ML estimates for materials that may not exist:

| Crystal | Symmetry | Method | Predicted E<sub>g</sub> [eV] |
|---|---|---|---|
| monoclinic Li<sub>3</sub>CaMg<sub>4</sub>In<sub>8</sub>S<sub>16</sub> | Cm, #8 | ML-HSE06 | 0.25 |